Properties predicted by machine learning for materials that may not exist (not calculations):

Formula & Space group & Functional & ρ(300 K) [micro-ohm cm] \\
\hline
MnCoMo$_{2}$ & P4/mmm & ML-PBEsol & 18.6 \\